Learned estimates of DFT results for materials that may not exist:

| Compound | Symmetry | Theory | ΔE(VB1–VB2) [eV] |
|---|---|---|---|
| Ca7Ge4Cl28 | P-1 | ML-r2SCAN+rVV10 | 0.146 |